Approximate values: calculated results with some random noise added.

The short answer is that the approximate DFT-HSE06 3D migration barrier for palladium interstitial migration in gallium phosphide (GaP) (#216, zinc-blende, net charge 0) is about 0.65 eV.
Approximate DFT-r2SCAN puts the 3D migration barrier for palladium interstitial migration in scandium oxide (Sc2O3) (#206, bixbyite, doubly positive, unpaired electrons: 2) (remark: If the spin changes on the way, to 0 unpaired electrons, the barrier in r2SCAN could be as low as 1.37 eV; If the spin changes on the way, to 0 unpaired electrons, the barrier in HSE06 could be as low as 1.28 eV) at about 2.2 eV.
Our approximate DFT-HSE06 estimate of the barrier to migration in the [0 0 1] direction for lithium interstitial migration in zirconium silicate (ZrSiO4) (#141, zircon-type, singly positive) is about 0.05 eV.
With approximate DFT-r2SCAN, the barrier to migration in the [1 -1 0] direction for lanthanum interstitial migration in zirconia (ZrO2) (#14, monoclinic, triply positive) is about 2.06 eV.
Approximate DFT-HSE06 puts the migration barrier in the (0 0 1) plane for the boron–vacancy pair moving on the carbon sublattice in silicon carbide (SiC) (#186, 4H, singly positive) at about 5.31 eV.
Approximate DFT-r2SCAN predicts the migration barrier in the (1 -1 0) plane for Ar migration by the interstitial mechanism in SrTiO3 (I4/mcm, tetragonal, charge 0) to be about 0.60 eV.
Note on germanium interstitial migration in boron nitride (BN) (#216, zinc-blende, doubly positive): 3D migration barrier with approximate DFT-HSE06 is about 4.8 eV.
The approximate DFT-r2SCAN value of the 3D migration barrier for Sb migration by the vacancy mechanism in SiC (F-43m, 3C, on Si's site, paired with a vacancy of Si, charge +1, unpaired electrons: 2) is about 5.58 eV.
Next is hydrogen interstitial migration in zinc selenide (ZnSe) (#216, zinc-blende, singly negative), where approximate DFT-HSE06 puts the 3D migration barrier at 1.0 eV.
Based on approximate DFT-r2SCAN, the barrier to migration in the [0 1 0] direction for platinum interstitial migration in gallium oxide (Ga2O3) (#12, β-phase, doubly positive) is estimated at about 0.9 eV.
For Cr migration by the interstitial mechanism in ZnO (P63mc, wurtzite, charge +3, unpaired electrons: 3), we find the approximate DFT-HSE06 migration barrier in the (0 0 1) plane to be about 1.37 eV.
The table lists the approximate DFT-HSE06 3D migration barrier for chromium interstitial migration in boron nitride (BN) (#216, zinc-blende, doubly positive, unpaired electrons: 2) as 1.9 eV.
